Properties predicted by machine learning (not first-principles results).

When trigonal Ba₅Zn₁₅Pd₄ intermetallic (space group No. 147) is calculated with ML-r2SCAN, the imaginary dielectric function ε_2 (interband only) at 0.75 eV is 53.